Neither calculated nor measured, every value below is a machine-learned model's estimate of what the named method would find. Some random noise has been added.

With the ML-HSE06 functional, the binding energy (positive if they attract) (between neutral defects) for the Pd-In pair (Pd_{i}–In_{Al}) in zinc-blende aluminium arsenide (F-43m) works out to about 0.6 eV.
The ML-HSE06 number for the binding energy (positive if they attract) (between neutral defects) of interstitial Ag paired with Ru at the Ge position (Ag_i–Ru_Ge) in rutile germanium dioxide (P42/mnm, tetragonal) is 2.7 eV.
What does ML-HSE06 give for the binding energy of the complex for neutral pair from neutral constituents (energy released on pairing) of a Zn(Ga)-Ti(Ga) pair in CuAu-type In0.5Ga0.5As (long-range-ordered alloy)? about 1.0 eV.
Q: What is the ML-HSE06 pair binding energy (neutral pair from neutral constituents, positive means attraction) for the As_Te–Cl_Te complex in cubic ZnTe? A: 2.04 eV.
Within the ML-HSE06 approximation, the binding energy E_b (positive if bound) for neutral defects for S on Se's site next to interstitial S in zinc-blende ZnSe (F-43m) takes the value 0.77 eV.
Method: ML-HSE06; property: binding energy for neutral defects (energy cost of separating the pair); structure: Sb on O's site next to Sn on Mg's site in MgO (Fm-3m); value: about 4.98 eV.
Next is interstitial Al next to interstitial Cr in zinc-blende ZnS (F-43m), where ML-HSE06 puts the pair binding energy for neutral pair from neutral constituents (positive = bound) at 2.1 eV.
For the binding energy (positive if they attract) (between neutral defects) of Bi on Te's site next to O on Te's site in ZnTe (F-43m), ML-HSE06 yields 0.0 eV.
If you need the binding energy for neutral defects (positive = bound) for the Si-Mg pair (SiIn–MgIn) in indium gallium zinc oxide (P2/m, monoclinic, an ordered alloy), ML-HSE06 gives 3.3 eV.
ML-HSE06 predicts the complex binding energy (neutral defects, > 0 is attractive) for the H interstitial neighboring Cd replacing Zn in zinc telluride to be about 0.6 eV.
The ML-HSE06 number for the association energy (energy released on pairing, with all species neutral) of the first-neighbour pair formed by the Sc_Mo substitutional defect and an added carbon atom on top of the layer in single-layer MoS2 is 1.0 eV.
Property: binding energy (positive if they attract) (between neutral defects); system: Sr on Zn's site next to interstitial Pd in zinc-blende ZnS (F-43m); ML-HSE06 value: 0.7 eV.
In the ML-HSE06 description of a Pd–Ni defect pair (Pd_i–Ni_i) in zinc-blende ZnS (F-43m), the pair binding energy (neutral defects, > 0 is attractive) is about 1.36 eV.
Within ML-HSE06, the binding energy (positive if they attract) (between neutral defects) for a Cl atom occupying a C lattice site next to an interstitial Ta atom in 3C-carborundum comes to 0.9 eV.
